| crystal | symmetry | case | method | remark | result |
|---|---|---|---|---|---|
| Ba2InGaO5 | Imma | N replacing O | ML-HSE06 hybrid DFT | further charges may be stable | donor level (+1/0) above Ev 0.26 eV |
| Sr2PdGa3 | Pmm2 | - | ML-r2SCAN meta-GGA | without LO-TO splitting | ω_max(Γ) 208 1/cm |
| Ba2SiPdO6 | P-3m1 | - | ML-r²SCAN+U | - | effective mass of a hole (m*h) 3.07 m₀ |
| Cu3Ga3Te4Se2 | C2 | Mg replacing Cu, at the allowed chemical potentials that minimize its formation energy | ML-r²SCAN+rVV10 with HSE06 band edges | further charges may be stable | formation energy with the Fermi level at midgap 0.81 eV |
| K4FeTe3 | P21/m | Nb replacing Fe, at the allowed chemical potentials that minimize its formation energy | ML-r²SCAN with HSE06 band edges | further charges may be stable | formation energy with the Fermi level at midgap 1.85 eV |
| SiSeS | Ima2 | (010) face | ML-r²SCAN+rVV10 | - | IP 6.14 eV |
| amorphous Al2O3 with a Pt3Os metal gate, with 7 O/nm² at the interface | - | - | ML-r2SCAN meta-GGA | a learned potential made the glass | W_sep (unrelaxed) 1.65 J m⁻² |
| Ba2Ga8Ge3Sb6Se3 | Pc | - | ML-HSEsol | - | optical permittivity ε_opt 12.2 |
| amorphous HfO2 with a Ta3Tc metal gate | - | - | ML-r2SCAN meta-GGA | a learned potential made the glass | W_sep (unrelaxed) 3.28 J m⁻² |
| Au3Mo on amorphous HfO2 with 7 O/nm² between them | - | - | ML-r2SCAN meta-GGA | a learned potential made the glass; this method failed a lab check | EWF 5.75 eV |
| YbNi3Al2 | P6/mmm | - | ML-r2SCAN meta-GGA | - | bulk resistivity at room temperature 11.8 μΩ-cm |
| NiCuP4 | P21/c | - | ML-HSE06 hybrid DFT | - | predicted bandgap energy 0.00 eV |
| GdTm6AlSi9O30 | P-1 | - | ML-r2SCAN meta-GGA | - | average linear thermal expansion coefficient at 300 K 3.5 ×10⁻⁶ K⁻¹ |
| CsAl5Sb4Te2 | I-4m2 | neutral missing Al atom, under aluminum-rich conditions | ML-r2SCAN meta-GGA | - | energy of formation 2.38 eV |
| Pd(111) on CoSi2(110) (fluorite structure) | - | - | ML-r²SCAN+rVV10 | this method failed a lab check | W_sep 4.32 J m⁻² |
| GeSb2O4 | R3m | Ge on the Sb site | ML-HSE06 hybrid DFT | further charges may be stable | acceptor level (0/-1) above Ev 0.64 eV |
| SrMn3Hf4O12 | Pm | - | ML-r2SCAN meta-GGA | - | εs 33.0 |
| amorphous HfO2 with a crystalline Ta3NbC4 metal gate, with 2 O/nm² at the interface | - | - | ML-r2SCAN meta-GGA | a learned potential made the glass | W_sep (unrelaxed) 3.71 J m⁻² |
| ordered FrRb0.25K0.75Cl2 | R-3m | - | ML-r²SCAN+rVV10 | - | electron effective mass m* 0.40 m₀ |
| Na3Sc4AsP | P31m | - | ML-r2SCAN meta-GGA | - | bulk resistivity at room temperature 37.7 μΩ-cm |
| Na2IrH5 | Pnma | at 300 K | ML-r2SCAN meta-GGA | - | lattice thermal conductivity without isotope scattering 2.80 W/mK |
| Rb2Ca(CO3)2 | R-3m | at 300 K | ML-r2SCAN meta-GGA | - | lattice thermal conductivity without isotope scattering 1.37 W/mK |
| FeNiB | P4/nbm | (001) surface | ML-r2SCAN meta-GGA | - | E_vac − EF 4.97 eV |
| RaNa12Li3PdI7O30 | C2/c | - | ML-r2SCAN meta-GGA | - | bulk modulus B0 53 GPa |